Surrogate-model predictions

{"compound": "baddeleyite-type HfO2", "system": "nitrogen on the oxygen site beside a Cu_Hf substitution", "method": "estimated HSE06", "energy lowering upon pairing, Cu_Hf(-1) + N_O(+2) → Cu_Hf–N_O(+1) [eV]": 3.05}
{"compound": "zinc-blende ZnTe", "system": "Be interstitial carrying total charge +2", "method": "surrogate r2SCAN", "kinetic barrier to long-range diffusion [eV]": 0.55}
{"compound": "wurtzite GaN", "space_group": "P63mc", "system": "complex of a single Li interstitial and Lu on the Ga sublattice at nearest-neighbour separation", "method": "ML-predicted HSE06", "neutral-state association energy [eV]": 0.1}
{"compound": "quartz-type GeO2", "system": "-1 state of Br_O + V_O complex", "method": "ML-predicted HSE06", "migration barrier [eV]": 3.88}
{"compound": "monoclinic ZrO2", "space_group": "P21/c", "system": "sodium replacing a zirconium atom next to a nickel atom at an interstitial site", "method": "surrogate HSE06", "complex binding energy, Na_Zr(-3) + Ni_i(+2) → Na_Zr–Ni_i(-1) [eV]": 2.09}
{"compound": "beta-Si3N4", "space_group": "P63/m", "system": "vacant Si site beside a Sn_Si substitution", "method": "estimated HSE06", "complex binding energy for total charge 0 [eV]": 0.92}
{"compound": "4H-SiC", "system": "Cl_i-Cl_i pair", "method": "surrogate HSE06", "energy lowering upon pairing, Cl_i(-1) + Cl_i(-1) → Cl_i–Cl_i(-2) [eV]": 0.39}
{"compound": "BeO", "space_group": "P63mc", "system": "F migration by the vacancy mechanism, wurtzite, on O's site, paired with a vacancy of O, charge -1", "method": "estimated r2SCAN", "rate-limiting migration barrier [eV]": 5.15}
{"compound": "Cu2O", "space_group": "Pn-3m", "system": "first-neighbour pair formed by the Na interstitial and an extra Li atom between lattice sites", "method": "ML-predicted HSE06", "binding energy (positive if they attract) (Li_i(0) + Na_i(+1) → Li_i–Na_i(+1)) [eV]": -0.01}
{"compound": "2H-MoS2", "system": "Si occupying one S site immediately neighbouring Sn occupying one Mo site", "method": "ML-HSE06", "complex binding energy for total charge -2 [eV]": 0.53}
{"compound": "zircon-type ZrSiO4", "system": "first-neighbour pair formed by the Al-on-Si substitution and Na at a site normally held by Si", "method": "ML-HSE06", "remark": "shallow levels aren't counted", "depth of the -1/-2 level below the CBM [eV]": 4.69}
{"compound": "silicon", "system": "Si_i defect in the first coordination shell of the F_i defect", "method": "ML-predicted HSE06", "remark": "shallow levels aren't counted", "transition level above valence band (+1/-1) [eV]": 0.96}
{"compound": "wurtzite AlN", "system": "complex of the C-on-N substitution and one Zn atom in place of a host Al atom at nearest-neighbour separation", "method": "ML-predicted HSE06", "remark": "shallow levels aren't counted", "thermodynamic +4/+3 level above the valence band [eV]": 0.85}
{"compound": "tetragonal SrTiO3", "system": "As replacing an O atom next to a Hf_Ti substitution", "method": "ML-HSE06", "binding energy for E_F pinned at the host's own trapped hole's level [eV]": 0.09}
{"compound": "2H-WSe2", "system": "Cl_Se-Te_Se pair", "method": "ML-estimated HSE06", "remark": "shallow levels aren't counted", "thermodynamic +1/0 level above the valence band [eV]": 1.29}
{"compound": "ZB InP", "system": "phosphorus in place of one indium atom next to a fluorine interstitial", "method": "ML-predicted HSE06", "neutral complex dissociation energy [eV]": 1.48}
{"compound": "InGaAs2", "space_group": "P-4m2", "system": "interstitial Pd atoms carrying total charge +1, ordered zinc-blende", "method": "ML-estimated HSE06", "migration barrier [eV]": 0.29}
{"compound": "InGaZnO4", "space_group": "P2/m", "system": "single Ga vacancy directly beside the Sb_Zn substitutional defect, an ordered alloy", "method": "estimated HSE06", "remark": "shallow levels aren't counted", "ε(+2/+1) referenced to the valence band edge [eV]": 0.67}
{"compound": "α-Al2O3", "system": "-4 state of Mn substituting Al and migrating via a Al vacancy", "method": "surrogate r2SCAN", "kinetic barrier to long-range diffusion [eV]": 2.42}
{"compound": "beta-Ga2O3", "space_group": "C2/m", "system": "interstitial N atom as a nearest neighbour of C occupying one O site", "method": "estimated HSE06", "binding energy with pair and constituents neutral [eV]": 1.67}
{"compound": "bixbyite In2O3", "space_group": "Ia-3", "system": "La at an In site next to Y on the In site", "method": "estimated HSE06", "pair binding energy at total charge +1 [eV]": 0.08}
{"compound": "Hf0.5Zr0.5O2 in hafnia's polar orthorhombic form, with Hf and Zr in alternate (001) planes", "system": "nearest-neighbour pair of one O atom in an interstitial position and the Si_Hf substitutional defect", "method": "ML-HSE06", "charge-conserving binding energy for Si_Hf(0) + O_i(-2) → Si_Hf–O_i(-2) [eV]": 0.92}
{"compound": "C", "space_group": "Fd-3m", "system": "vanadium substitutional next to an interstitial manganese atom", "method": "ML-predicted HSE", "complex binding energy (vanadium_C (q = +1) + Mn_i (q = +2) -> (vanadium_C-Mn_i) (q = +3), energy cost of separating the pair) [eV]": -0.31}
{"compound": "MgO", "space_group": "Fm-3m", "system": "one S atom in place of a host O atom as a nearest neighbour of the Be_i defect", "method": "surrogate HSE06", "binding energy (positive if they attract) (S_O(0) + Be_i(0) → S_O–Be_i(0)) [eV]": 0.4}
{"compound": "wurtzite ZnO", "system": "-1 state of the interstitial H atom", "method": "estimated r2SCAN", "energy barrier for diffusion (excluding formation) [eV]": 1.02}
{"compound": "zinc-blende GaAs", "system": "one Nb atom in place of a host Ga atom in the first coordination shell of the Li-on-Ga substitution", "method": "ML-estimated HSE06", "Fermi-level-dependent binding energy at mid-gap [eV]": 0.96}
{"compound": "anatase TiO2", "system": "Ca_Ti-Nb_Ti complex", "method": "ML-HSE06", "remark": "shallow levels aren't counted", "thermodynamic +2/+1 level above the valence band [eV]": 0.69}
{"compound": "Ge-I", "system": "first-neighbour pair formed by an extra F atom between lattice sites and Re at a site normally held by Ge", "method": "estimated HSE06", "defect-pair binding energy for Re_Ge(+1) + F_i(-1) → Re_Ge–F_i(0) [eV]": 0.7}
{"compound": "SiGe, ordered as zinc blende (the real alloy is random)", "system": "Pt on Si's site next to interstitial Co", "method": "ML-predicted HSE06", "remark": "shallow levels aren't counted", "E(0/-1) − E_VBM [eV]": 0.73}
{"compound": "rhombohedral perovskite LaAlO3", "system": "In_Al-Mn_i pair", "method": "ML-predicted HSE06", "fixed-charge binding energy for In_Al(0) + Mn_i(-1) → In_Al–Mn_i(-1) [eV]": 0.22}
{"compound": "sinoite (Si2N2O)", "system": "nearest-neighbor pair of a V_Si vacancy and substitutional tin on the silicon sublattice", "method": "estimated HSE06", "binding energy of the 0 complex [eV]": 1.25}
{"compound": "CaF2", "space_group": "Fm-3m", "system": "interstitial Ba carrying total charge +2, fluorite-type", "method": "ML-r2SCAN", "migration barrier [eV]": 2.46}